These calculated values have been blurred a little, so none is exact

Task: estimate the approximate HSE06 result for the Ti(Hf)–Vac(Hf) center in HfO₂ (Pca2₁) (remark: the host may rearrange around Ti_Hf–v_Hf(0); Ti_Hf–v_Hf can rearrange into a lower defect; v_Hf(0) can rearrange into a lower defect; the host may rearrange around v_Hf(0); v_Hf can rearrange into a lower defect).
Answer: binding energy (positive if they attract) (Ti_Hf(0) + v_Hf(0) → Ti_Hf–v_Hf(0)) 0.65 eV